Surrogate-model predictions

Nb$_3$B$_2$(100) on a ScVO$_4$(100) substrate by ML-estimated r2SCAN+rVV10 (remark: this method failed a lab check: work of separation) -> work per unit area to separate the interface into two free surfaces 2.53 J/m^2
TiSi(110) on a SrTl(100) substrate by ML-estimated r2SCAN+rVV10 -> work per unit area to separate the interface into two free surfaces 1.63 J/m^2